Li2CuFeBr6 (I4/mmm) by ML-r²SCAN+U+rVV10 shifted to the HSE06 gap → index of refraction for c-polarized light (589 nm) 2.30
Ca6Ag5Al (No. 38) by ML-r2SCAN meta-GGA → average interband ε₂ between 800 and 2500 nm 35.0
CaZrMn4Si4 (P4/mmm) by ML-r2SCAN meta-GGA → ratio of absorption cross-section to particle volume for a small sphere suspended in water at wavelengths of 700 to 1350 nm 5.13 μm²/μm³
Ag(001) on Li2SiO3(100) (lithium metasilicate structure) by ML-r²SCAN+rVV10 → interface spacing 2.49 angstrom
Nb12Ni11Ir4Pd3 (No. 47) by ML-r2SCAN meta-GGA → interband imaginary permittivity ε″ at 0.5 eV 103
Ba2Pd2As (C2/m) by ML-r²SCAN+rVV10 → ρλ along the most favorable axis 26.3 ×10⁻¹⁶ Ω m²
Sc6AgAs2Po3 (No. 12) by ML-r2SCAN meta-GGA → interband imaginary permittivity ε″ at 1.5 eV 10.8
Pd3MnS8 (R-3) by ML-r2SCAN meta-GGA → ratio of bulk modulus to shear modulus 2.13
Ba3H2Ag9 (No. 71) by ML-r2SCAN meta-GGA → energy of the lowest-lying plasmon 7.7 eV
Ca3Ti12Sn10Te36 (No. 176) by ML-r²SCAN+rVV10 → product of resistivity and mean free path 112 ×10⁻¹⁶ Ω m²
Lu10Mn15Zn2Ni3 (No. 160) by ML-r2SCAN meta-GGA → N(E_F) 0.71 per eV per atom
NiGe(111)/Mo(110) interface by ML-r²SCAN+rVV10 (remark: this method failed a lab check) → Young–Dupré contact angle 82 °